Estimates for ideal, clean interfaces

compound; theory; ideal work of separation [J/m2]
Cmcm DyCl3(021) on R-3m YOF(0001); estimated r2SCAN+rVV10; 0.3